We used a machine-learned model to estimate what the named method would give for every value below; these are not calculations or measurements. Some random noise has been added.

Next is a complex of a tellurium dopant on an oxygen site and a hydrogen interstitial defect in rutile titanium dioxide, where ML-predicted HSE06 puts the binding energy (positive if they attract) (between neutral defects) at about -0.91 eV.
Next is the hydrogen-yttrium pair (H_i–Y_Ga) in indium gallium zinc oxide (InGaZnO4) (P2/m, an ordered alloy), where ML-predicted HSE06 puts the pairing energy (neutral defects, energy cost of separating the pair) at about 0.57 eV.
The binding energy E<sub>b</sub> (neutral pair from neutral constituents, positive means attraction) that ML-predicted HSE06 assigns to Ba on Al's site next to interstitial W in α-Al2O3 (R-3c) is 6.8 eV.
The ML-predicted HSE06 result for the pairing energy (positive = bound) for neutral pair from neutral constituents of a complex of C substituting for As and Fe in an interstitial position in cubic boron arsenide is 2.0 eV.
With the ML-predicted HSE06 functional, the binding energy (positive if they attract) (between neutral defects) for the Fe$_{\mathrm{i}}$–Br$_{\mathrm{N}}$ pair in BN (F$\bar{4}$3m, no. 216) works out to -0.27 eV.
The ML-predicted HSE06 data give the defect binding energy (pair and separate parts all uncharged, positive means bound) for rhenium occupying one Mo site and the oxygen adatom in adjacent positions in the 1L-MoS2 lattice as 0.6 eV.
For an added hydrogen atom on top of the layer directly beside substitutional sulfur on the Se site in 1L-MoSe2, the neutral-pair binding energy at the ML-predicted HSE06 level of theory is 0.89 eV.
Modelling a vacancy of Si next to interstitial Ag in Si2N2O (Cmc21) with ML-predicted HSE06, one finds that the association energy (neutral pair from neutral constituents, isolated defects minus complex) is 6.5 eV.
ML-predicted HSE06 predicts the binding energy (energy released when two neutral defects form a neutral pair) for a complex of a single platinum adatom and substitutional magnesium on the W site at nearest-neighbour separation in 1L-WSe2 to be 2.2 eV.
As for the Te_O–N_i pair in bixbyite diindium trioxide, the binding energy (positive if they attract) (between neutral defects) with ML-predicted HSE06 comes out at 0.7 eV.
Method: ML-predicted HSE06; property: E_bind (positive if bound) for neutral pair from neutral constituents; structure: Pt at the Zn position paired with Na at the Zn position in wurtzite ZnO; value: 2.40 eV.
When the As-Br pair (As$_{\mathrm{Cd}}$–Br$_{\mathrm{Te}}$) in cubic cadmium telluride is treated with ML-predicted HSE06, the binding energy (> 0 is attractive) for neutral defects is 0.48 eV.
System: the 1NN complex of copper substituting for Mo with substitutional manganese on the Mo site in 1L-MoSe2; functional: ML-predicted HSE06; association energy (energy released on pairing, with all species neutral): 1.33 eV.
For Ge on Si's site next to interstitial Pt in Si2N2O (Cmc21), ML-predicted HSE06 gives the binding energy (positive if they attract) (between neutral defects) as 0.8 eV.
Note that the ML-predicted HSE06 binding energy (positive if they attract) (between neutral defects) for the oxygen–niobium complex (Oᵢ–Nbᵢ) in cubic Sc₂O₃ is about 5.6 eV.
With exchange and correlation described by ML-predicted HSE06, the binding energy (positive if they attract) (between neutral defects) for a Ca atom occupying a Si lattice site adjacent to a Bi atom occupying an O lattice site (Ca$_\text{Si}$–Bi$_\text{O}$) in quartz (SiO$_{2}$) (P3$_{2}$21) is 6.61 eV.
